Estimated by a model fitted to DFT

Task: estimate the ML-predicted r2SCAN+rVV10 result for the cubic ZrN(100)/tetragonal Hf3Si2(100) interface.
Answer: work of interfacial separation 2.68 J m⁻²

Q: What does ML-predicted r2SCAN+rVV10 give for the fcc Co(111)/orthorhombic AlGaN2(110) [wurtzite (10-10)] interface (remark: this method failed a lab check: work of separation)?
A: The work of interfacial separation is 2.3 J m⁻².

Task: estimate the ML-predicted r2SCAN+rVV10 result for the wolframite InNbO4(010)/orthorhombic Sr2Si(100) interface.
Answer: work of interfacial separation 1.44 J m⁻²

Task: estimate the ML-predicted r2SCAN+rVV10 result for the cubic ZrRh3(110)/cubic BaF2(111) interface (remark: this method failed a lab check: work of separation).
Answer: work of interfacial separation 1.06 J m⁻²

Q: What does ML-predicted r2SCAN+rVV10 give for Fm-3m BaF2(110) on Ima2 Sr2In2O5(100)?
A: The work of interfacial separation is 1.43 J m⁻².

Task: estimate the ML-predicted r2SCAN+rVV10 result for the hexagonal Ti2InN(10-10)/trigonal HfTe2(0001) interface.
Answer: work of interfacial separation 0.74 J m⁻²

Task: estimate the ML-predicted r2SCAN+rVV10 result for the cubic HfN(100)/cubic BaTe(100) interface (remark: this method failed a lab check: work of separation).
Answer: work of interfacial separation 0.72 J m⁻²

Task: estimate the ML-predicted r2SCAN+rVV10 result for the fcc Al(100)/tetragonal TiAl(110) interface.
Answer: work of interfacial separation 3.44 J m⁻²

Q: What does ML-predicted r2SCAN+rVV10 give for the cubic MgAu(100)/L12 ThRh3(100) interface?
A: The work of interfacial separation is 3.63 J m⁻².

Q: What does ML-predicted r2SCAN+rVV10 give for the hexagonal ZrB2(10-11)/orthorhombic perovskite NaMgF3(001) interface (remark: this method failed a lab check: work of separation)?
A: The work of interfacial separation is 1.11 J m⁻².

Task: estimate the ML-predicted r2SCAN+rVV10 result for the cubic BaMoO3(100)/PbFCl-type NdOCl(001) interface (remark: this method failed a lab check: work of separation).
Answer: work of interfacial separation 0.93 J m⁻²

Task: estimate the ML-predicted r2SCAN+rVV10 result for the bcc Mo(110)/C15 YNi2(100) interface.
Answer: work of interfacial separation 3.85 J m⁻²

Q: What does ML-predicted r2SCAN+rVV10 give for Fm-3m NbC(100) on Pa-3 PdSb2(110)?
A: The work of interfacial separation is 1.49 J m⁻².

Task: estimate the ML-predicted r2SCAN+rVV10 result for the pyroxene-type BiGaO3(100)/orthorhombic MgSiN2(010) interface.
Answer: work of interfacial separation 1.97 J m⁻²

Q: What does ML-predicted r2SCAN+rVV10 give for the cubic YH2(110)/orthorhombic Sc2Se3(001) interface (remark: this method failed a lab check: work of separation)?
A: The work of interfacial separation is 1.34 J m⁻².

Q: What does ML-predicted r2SCAN+rVV10 give for the tetragonal CuAl2(110)/antifluorite Li2O(111) interface (remark: this method failed a lab check: work of separation)?
A: The work of interfacial separation is 0.9 J m⁻².

Task: estimate the ML-predicted r2SCAN+rVV10 result for Co(0001) deposited on zircon-structured YPO4(100) (remark: this method failed a lab check: a work of adhesion's change between two substrates).
Answer: work of separation (WoS) 0.82 J m⁻²

Task: estimate the ML-predicted r2SCAN+rVV10 result for the orthorhombic YSi(111)/antifluorite K2Te(110) interface (remark: this method failed a lab check: work of separation).
Answer: work of interfacial separation 0.58 J m⁻²

Task: estimate the ML-predicted r2SCAN+rVV10 result for the cubic TiIr3(111)/rhombohedral Bi(0001) interface.
Answer: work of interfacial separation 1.64 J m⁻²

Q: What does ML-predicted r2SCAN+rVV10 give for the hexagonal WSe2(0001)/cubic Ge(100) interface?
A: The work of interfacial separation is 0.4 J m⁻².

Q: What does ML-predicted r2SCAN+rVV10 give for the rhombohedral Sb(0001)/trigonal Er2O2Se(01-11) interface (remark: this method failed a lab check: work of separation)?
A: The work of interfacial separation is 0.27 J m⁻².

Task: estimate the ML-predicted r2SCAN+rVV10 result for the tetragonal BaTe3(101)/rhombohedral RbTmS2(10-14) interface.
Answer: work of interfacial separation 0.59 J m⁻²

Task: estimate the ML-predicted r2SCAN+rVV10 result for Pm-3m TlCl(100) on Cmc21 Ca3Ti2O7(100).
Answer: work of interfacial separation 0.43 J m⁻²

Q: What does ML-predicted r2SCAN+rVV10 give for the TiSi2(010) [Cmcm]/cubic LaH2(111) interface?
A: The work of interfacial separation is 2.37 J m⁻².